Estimates, from a fitted model

Columns: ML-estimated static dielectric constant; ML-estimated bulk modulus [GPa]
Ba2HoNb0.25Ta0.75Ce0.018O6.04 | 35.2 150
H8K2N2O3Pt | 5.8 22
metaarsenous acid | 7.3 19
FeRuMoO6 | 16.5 150
TiIO5 | 17.4 45
KPW2O9 | 19.8 62
Pr3AlTe3O12 | 15.0 79
Be5In2Se8 | 8.9 56
KErFe2O5 | 19.5 130
Ti2SnO6 (P-3m1) | 44.5 200
Sr5Nb2.22Ta1.78O15 (P-3m1) | 37.7 130
SrZr(TiO3)3 | 49.4 140
Cs0.75Na0.25I | 6.9 13
EuZrNbO6 | 27.7 160
Al0.92Sb0.08Te | 12.0 31
Ba3EuNb3O12 | 39.2 120
Ba4ErB3O10 | 11.6 77
V2FeO6 | 17.1 78
Ti0.9Ge0.1O2 (P4_2/mnm) | 133 210
KPb3I7 | 20.9 14
Ba3CoON2 (P4/mmm) | 29.2 55
CuTiO3 | 19.1 90
strontium nickel niobate | 29.5 150
Zr3Mn4CuF22 | 7.0 28